Estimated by a model fitted to DFT

Q: What does ML-estimated HSE06 give for a S_O substitution next to W on the Hf site in ferroelectric orthorhombic HfO2?
A: The binding energy in the neutral charge state is 0.7 eV.

Task: estimate the estimated HSE06 result for a complex of oxygen replacing a carbon atom and selenium substituting for silicon in 4H-SiC (P63mc).
Answer: pair binding energy (O_C(+1) + Se_Si(0) → O_C–Se_Si(+1)) 2.37 eV